formula & symmetry & case & functional & remark & result \\
\hline
K2RbZn2O6 & P21/c & - & ML-r2SCAN & - & electron band mass 8.3 mₑ \\
Tm13AlIn2Ni3 & Imm2 & - & ML-r2SCAN & without LO-TO splitting & highest optical phonon frequency at Γ 222 cm^-1 \\
amorphous TaYO4 on monolayer MoSe2 & - & - & ML-r2SCAN with hybrid band edges & a learned potential made the glass; this method failed a lab check & electron injection barrier 1.81 eV \\
a-Te$_{0.89}$Ti$_{0.11}$O$_2$ & - & - & ML-r2SCAN with HSE06's shift & a learned potential made the glass; this method failed a lab check & predicted Tauc band gap 3.53 eV \\
amorphous SiO$_2$/HfO$_2$ interface modified by an oxide layer of 75 at.% Ac and 25 at.% Te on a cation basis & - & - & ML-r2SCAN & a learned potential made the glass; this method failed a lab check; the HfO2 is largely crystalline & V$_t$ shift -0.653 V \\
LaH$_3$ (lanthanum trihydride) & P6$_3$/mmc & (10-10) face, from the bulk band edges & ML-r2SCAN & - & IP 3.13 eV \\
PtSe$_2$(0001)/rhombohedral InSe(0001) Schottky contact & - & - & ML-r2SCAN+rVV10 with HSE06 band edges & this method failed a lab check & electron Schottky barrier 0.29 eV \\
P21/m V2O5(001) on I4/mcm TlInTe2(100) & - & - & ML-r2SCAN+rVV10 with HSE06 band edges & - & valence band lineup (V$_2$O$_5$ measured from TlInTe$_2$) -2.62 eV \\
WN on AlN(000-1) & - & - & ML-r2SCAN with HSE06 band edges & this method failed a lab check & electron Schottky barrier 2.77 eV \\
InAlAs$_2$(001)/LaB$_6$ interface & - & - & ML-r2SCAN & - & interfacial energy σ 0.92 J/m2 \\
amorphous In51Ga33Zn16 oxide & - & - & ML-r2SCAN & a learned potential made the glass & static dielectric constant ε$_0$ 14.3 \\
ZrSc$_6$Ti$_2$N$_3$ & Pm-3n & - & ML-r2SCAN & - & intraband plasma frequency 2.14 eV \\
HfRu(110)/Bi$_2$In$_4$S$_9$(001) Schottky contact & - & - & ML-r2SCAN+rVV10 with HSE06 band edges & this method failed a lab check & electron Schottky barrier 0.32 eV \\
K3TaO4 & I-43m & - & ML-r2SCAN & - & electron band mass 0.58 mₑ \\
La$_4$Zn$_2$GaAl & R-3m & - & ML-r2SCAN & - & predicted bandgap energy 0.00 eV \\
(10-10) Ag$_6$GeWS$_8$ surface & P6$_3$mc & from the bulk band edges & ML-HSE06 & - & IP 5.93 eV \\
Pb(111)–1L arsenene interface & - & - & ML-r2SCAN+rVV10 & - & work of separation without relaxation 0.41 J/m2 \\
V2PdC & P63/mmc & (11-20) surface & ML-r2SCAN & - & workfunction 3.87 eV \\
CdFe$_2$O$_4$ (cadmium ferrite) & Fd-3m & - & ML-r2SCANh & - & ε$_∞$ 5.06 \\
Rh$_2$PdAu & P4mm & - & ML-r2SCAN & - & intraband plasma frequency 5.74 eV \\
C4H4N2O2 & P21/c & - & ML-r2SCAN+rVV10 & - & m$_h$ 4.6 mₑ \\
GaVO$_4$ (gallium vanadate) & P2$_1$/c & - & ML-r2SCAN, quasi-harmonic to first order & - & mean linear thermal expansion coefficient at 300 K from r2SCAN 7.3 ppm/K \\
Na$_2$BeSiSe$_4$ & Pc & - & ML-r2SCAN, averaged at 300 K, over all directions & - & mean hole effective mass m$_h$* 1.19 mₑ \\
Sc$_4$Pd$_2$In$_5$ & P2/m & - & ML-r2SCAN & - & B$_0$ 79 GPa \\
a-Ti$_{0.45}$Al$_{0.33}$La$_{0.22}$O$_{1.72}$ & - & - & ML-r2SCAN+rVV10 & a learned potential made the glass & formation energy per atom (E$_{form}$) -3.43 eV/atom \\
NbRh$_3$(100) on top of BP(110) & - & - & ML-r2SCAN+rVV10 & this method failed a lab check & separation work 3.96 J/m2 \\
La$_2$BaO$_4$ & Pbam & - & ML-r2SCAN & - & mean κ$_{lat}$ at 300 K with no phonon–isotope scattering (r2SCAN phonon BTE) 3.9 W/(m K) \\
CsBiMoSe$_5$ & P3 & - & ML-r2SCAN+rVV10 & - & mean κ$_{lat}$ at 300 K with no phonon–isotope scattering (r2SCAN phonon BTE) 0.50 W/(m K) \\
a-Ge$_{0.11}$Si$_{0.4}$Te$_{0.49}$ & - & - & ML-r2SCAN+rVV10 & a learned potential made the glass & modulus of elasticity 29.1 GPa \\
Ti4FeZnGa10 & P4/mmm & (101) surface & ML-RPBE & - & RPBE adsorption energy of H -0.19 eV \\
KScGeSe3 & P21/m & (001) surface & ML-r2SCAN+rVV10 & - & IP 4.02 eV \\
Gd$_7$Ti$_8$O$_{26}$ & P1 & - & ML-r2SCAN+U & - & m$_h$ 25.0 mₑ \\